Approximate values: calculated results with some random noise added.

Going by approximate DFT-r2SCAN, the segregation energy at the deepest site for As in Al at 400 K should be -0.64 eV.
In this work, the binding energy (positive if they attract) (Fermi level at the valence band's top) for P incorporated on the Se sublattice adjacent to Ta incorporated on the W sublattice in 2H-WSe2 (P6_3/mmc) at the approximate DFT-HSE06 level is about 0.2 eV.
The entry for the (10-13) ruthenium grain boundary containing a substitutional sulfur impurity at its compact site records the approximate r²SCAN (Ansatz, on a learned potential's structure, mesh ang: 32) segregation energy per defect as about -0.99 eV.
Modelling B replacing Al, Ga or In at the interface of In0.5Al0.5P grown on (001) In0.5Ga0.5P (impurity sheet density 1.55×10¹⁴ cm⁻²) with approximate DFT-HSE06, one finds that the segregation energy (from the interior of In0.5Ga0.5P) is about 0.05 eV.
Result for Cd incorporated on the Ga sublattice adjacent to S incorporated on the P sublattice in 3C-GaP, approximate DFT-HSE06 level, binding energy (positive if they attract) (Fermi level at the conduction band's bottom): 0.7 eV.
Modelling Li on Be's site next to Li on Be's site in wurtzite BeO (P63mc) with approximate DFT-HSE06, one finds that the binding energy (positive if they attract) (between neutral defects) is 0.7 eV.
If you need the binding energy (positive if they attract) (between neutral defects) for Be incorporated on the Ga sublattice adjacent to Te incorporated on the As sublattice in zinc-blende GaAs, approximate DFT-HSE06 gives 1.87 eV.
Within approximate DFT-r2SCAN, the free energy of segregation to grain boundaries for the Ag(Sn) alloy at 500 K comes to about -0.22 eV.
With approximate DFT-r2SCAN, the metastable transition level above valence band (0/-1) for As incorporated on the Si sublattice adjacent to As incorporated on the Si sublattice in alpha-quartz SiO2 (P3_221) (remark: the host may rearrange around As_Si–As_Si(0)) is 4.61 eV.
For C_Si at the GaP/Si(001) heterointerface (impurity sheet density 1.69×10¹⁴ cm⁻²), the energy relative to the main interface site (in place of Si, in the second atomic layer of Si) at the approximate DFT-HSE06 level of theory is 0.01 eV.
This section concerns hexagonal MoTe2(0001) on a trigonal HfS2(0001) substrate, whose conduction offset (film less substrate) in approximate r²SCAN+rVV10 with HSE06 band edges is about 0.46 eV.
In the approximate DFT-r2SCAN description of an interfacial B_Ge or B_Si defect in the Ge/Si(111) heterostructure (impurity sheet density 1.95×10¹⁴ cm⁻²), the segregation energy (from the interior of Si) is -0.5 eV.
The predicted binding energy (positive if they attract) (N_O(-1) + Ta_Hf(-5) + 2 e⁻ → N_O–Ta_Hf(-8)) for N incorporated on the O sublattice adjacent to Ta incorporated on the Hf sublattice in HfO2 (Pca2_1) (remark: some electrons of N_O–Ta_Hf(-8) may be the host's own; N_O–Ta_Hf(-8) may not be converged; some electrons of Ta_Hf(-5) may be the host's own; Ta_Hf(-5) may not be converged), using approximate DFT-HSE06, is -0.56 eV.
